# Output of a DFT surrogate for materials that may not exist

film of TmMg(100) on Al(100), coincidence cell 3 / ML-r2SCAN+rVV10 (remark: this method failed a lab check) / ideal work of separation: 2.63 J/m^2
film of Cu₃VSe₄(100) on BeTe(110) / ML-r2SCAN+rVV10 (remark: this method failed a lab check) / ideal work of separation: 0.44 J/m^2
film of HfN(100) on Ba₅Nb₄O₁₅(0001) / ML-r2SCAN+rVV10 (remark: this method failed a lab check) / ideal work of separation: 1.48 J/m^2
film of hexagonal Co(101̄0) on Nb₃Pt(111) / ML-r2SCAN+rVV10 (remark: this method failed a lab check) / ideal work of separation: 4.64 J/m^2
film of GaSb(111)A on Ba₂ZnAs₂(010) / ML-r2SCAN+rVV10 (remark: this method failed a lab check) / ideal work of separation: 0.79 J/m^2
P6/mmm NbB2(10-11) on Fd-3m PrMg2(111), fit 2 / ML-r2SCAN+rVV10 (remark: this method failed a lab check) / ideal work of separation: 2.58 J/m^2
F-43m ZnTe(100) on F-43m NbRuSb(100) / ML-r2SCAN+rVV10 (remark: this method failed a lab check) / ideal work of separation: 1.85 J/m^2
film of Ni₃S₂(101̄1) on PbF₄(001), coincidence cell 2 / ML-r2SCAN+rVV10 (remark: this method failed a lab check) / ideal work of separation: 1.54 J/m^2
film of Cu(100) on HfC(100), coincidence cell 2 / ML-r2SCAN+rVV10 (remark: this method failed a lab check) / ideal work of separation: 2.57 J/m^2
film of Hf(0001) on BeO(101̄0) / ML-r2SCAN+rVV10 (remark: this method failed a lab check) / ideal work of separation: 1.49 J/m^2
film of SrCN₂(112̄0) on AlGaAs₂(100) [zincblende (110)], coincidence cell 4 / ML-r2SCAN+rVV10 (remark: this method failed a lab check) / ideal work of separation: 1.14 J/m^2
film of Bi(0001) on LaYO₃(001) / ML-r2SCAN+rVV10 (remark: this method failed a lab check) / ideal work of separation: 0.42 J/m^2